Machine-learning estimates, not calculations

{"formula": "4H-silicon carbide", "sg": "#186", "case": "W–As defect pair (W_C–As_Si)", "xc": "estimated HSE", "binding energy (positive if they attract) (As_Si(+1) + W_C(0) + e⁻ → As_Si–W_C(0)) [eV]": 1.03}
{"formula": "HfO2", "sg": "Pca21", "case": "Sc on Hf's site next to Si on Hf's site", "xc": "ML-HSE", "binding energy (positive if they attract) (Sc_Hf(+1) + Si_Hf(+1) → Sc_Hf–Si_Hf(+2)) [eV]": 0.37}